Estimates for ideal, clean interfaces

Crystal  Functional  Remark  Ideal work of separation (W_sep) [J/m^2]
B3 AlSb(100)/tetragonal CuAlS2(110) junction  surrogate r2SCAN+rVV10  -  0.79
rhombohedral NaInSe2(01-12)/orthorhombic Ag2BaSnS4(100) junction  surrogate r2SCAN+rVV10  -  0.95
tetragonal MnIr(101)/monoclinic MgV2O6(001) junction  surrogate r2SCAN+rVV10  this method failed a lab check: work of separation  1.33
hexagonal CrSb(10-10)/tetragonal BaZrN2(001) junction  surrogate r2SCAN+rVV10  this method failed a lab check: work of separation  0.84
triclinic HfZrO4(001) [baddeleyite (001)]/orthorhombic perovskite YScO3(110) junction  surrogate r2SCAN+rVV10  -  2.53
Im-3m Li(100) on Fm-3m HfC(100)  surrogate r2SCAN+rVV10  -  1.53
Pm-3m TmIn3(100) on Fm-3m Mg2Ge(110)  surrogate r2SCAN+rVV10  this method failed a lab check: work of separation  1.49
cubic AuZn(111)/rhombohedral Sb(0001) junction  surrogate r2SCAN+rVV10  -  1.07